Calculated results with some random noise added

According to approximate HSE06, Sc on Ga's site next to a vacancy of Ga in wurtzite GaN (space group P63mc) (remark: Sc_Ga–v_Ga can rearrange into a lower defect) has a charge-state transition level (1−/2−) referenced to the VBM of 1.92 eV. According to approximate HSE06, the Sc<sub>Hf</sub>-Sr<sub>Hf</sub> complex in polar orthorhombic hafnium dioxide (space group Pca2<sub>1</sub>) (remark: the host may rearrange around Sc_Hf–Sr_Hf(+2); the host may rearrange around Sc_Hf–Sr_Hf(+1)) has a charge-state transition level (2+/1+) referenced to the VBM of 0.38 eV. According to approximate HSE06, the N<sub>As</sub>-H<sub>i</sub> complex in gallium monoarsenide has a charge-state transition level (1+/0) referenced to the VBM of 1.2 eV. According to approximate HSE06, the Al<sub>Ti</sub>-Nb<sub>Ti</sub> complex in rutile titanium(IV) oxide (remark: sensitive to the host's soft mode) has a charge-state transition level (1+/0) referenced to the VBM of 0.24 eV. According to approximate HSE06, a vacancy of C next to a vacancy of C in 3C-SiC (space group F-43m) has a charge-state transition level (3+/2+) referenced to the VBM of 0.41 eV. At the approximate HSE06 level, the B<sub>Be</sub>-H<sub>i</sub> complex in bromellite (beryllium monoxide) (remark: B_Be–H_i(-4) may not be converged) shows a charge-state transition level (2−/4−) referenced to the VBM of 8.7 eV. At the approximate HSE06 level, the V<sub>Si</sub> defect in alpha-quartz silicon(IV) oxide (space group P3<sub>2</sub>21) (remark: the host may rearrange around v_Si(-2)) shows a charge-state transition level (0/2−) referenced to the VBM of 4 eV. According to approximate HSE06, the La<sub>Zr</sub> defect in hafnium zirconate (space group Pc) (an ordered alloy) has a charge-state transition level (0/1−) referenced to the VBM of 0.32 eV. According to approximate HSE06, the C<sub>O</sub>-Ti<sub>Al</sub> complex in α-aluminium oxide (space group R-3c) has a charge-state transition level (3+/1+) referenced to the VBM of 2.5 eV. At the approximate HSE06 level, the F<sub>O</sub>-V<sub>O</sub> complex in rhombohedral lanthanum aluminum oxide (space group R-3c) shows a charge-state transition level (2+/1+) referenced to the VBM of 3.51 eV. At the approximate HSE06 level, the V<sub>Ga</sub> defect in gallium(III) antimonide shows a charge-state transition level (2−/3−) referenced to the VBM of 0.75 eV. At the approximate HSE06 level, the W<sub>In</sub>-V<sub>In</sub> complex in bixbyite indium sesquioxide (remark: the host may rearrange around W_In–v_In(+3)) shows a charge-state transition level (3+/0) referenced to the VBM of 1.59 eV.